Rough figures, taken from calculations and perturbed at random

Compound  Symmetry  System  Method  Remark  Result
monoclinic ZrO2  P21/c  vacancy of O next to a vacancy of Zr  approximate DFT-HSE06  the host may rearrange around v_O–v_Zr(+2); a lower state of v_O–v_Zr(+2) may be missing; the host may rearrange around v_O–v_Zr(+1)  transition level above valence band (+2/+1) 0.96 eV
bixbyite indium sesquioxide  -  defect pair of F at an interstitial site and F at an interstitial site  approximate DFT-HSE06  F_i–F_i(+1) can rearrange into a lower defect; F_i–F_i(0) can rearrange into a lower defect; F_i–F_i can rearrange into a lower defect  transition level above valence band (+1/0) 0.19 eV
HfO2  Pca21  Sc on Hf's site next to a vacancy of O  approximate DFT-HSE06  -  transition level above valence band (-1/-3) 6.02 eV
bixbyite yttrium(III) oxide  -  defect pair of substitutional Hf on the Y site and H at an interstitial site  approximate DFT-HSE06  -  transition level above valence band (+2/0) 3.01 eV
4H-silicon carbide  P6₃mc  defect pair of substitutional Al on the Si site and substitutional F on the C site  approximate DFT-HSE06  -  transition level above valence band (+2/0) 1.22 eV
alpha-quartz SiO2  P3221  P on Si's site next to interstitial H  approximate DFT-HSE06  P_Si–H_i(+2) is lower with its parts further apart  transition level above valence band (+2/0) 2.91 eV
monoclinic IGZO  P2/m  defect pair of substitutional Hf on the In site and F at an interstitial site, an ordered alloy  approximate DFT-HSE06  the host may rearrange around Hf_In–F_i(+1); Hf_In–F_i can rearrange into a lower defect  transition level above valence band (+1/0) 0.87 eV
HfZrO4  Pc  Sr on Hf's site next to Y on Hf's site, an ordered alloy  approximate DFT-HSE06  the host may rearrange around Sr_Hf–Y_Hf(+2); the host may rearrange around Sr_Hf–Y_Hf(+1)  transition level above valence band (+2/+1) 0.97 eV
wurtzite beryllia  P6₃mc  substitutional Li on the Be site  approximate DFT-HSE06  -  transition level above valence band (0/-1) 1.51 eV
β-Ga2O3  C2/m  C on O's site next to interstitial Li  approximate DFT-HSE06  C_O–Li_i(+5) may not be converged; the host may rearrange around C_O–Li_i(+4); the host may rearrange around C_O–Li_i(+5)  transition level above valence band (+5/+4) 1.51 eV
zincblende SiGe  -  defect pair of substitutional B on the Ge site and F at an interstitial site, an ordered alloy  approximate DFT-HSE06  B_Ge–F_i(0) can rearrange into a lower defect; B_Ge–F_i can rearrange into a lower defect  transition level above valence band (0/-2) 0.44 eV
wurtzite zinc(II) oxide  P6₃mc  defect pair of substitutional S on the O site and a Zn vacancy  approximate DFT-HSE06  S_O–v_Zn can rearrange into a lower defect  transition level above valence band (+1/0) 1.12 eV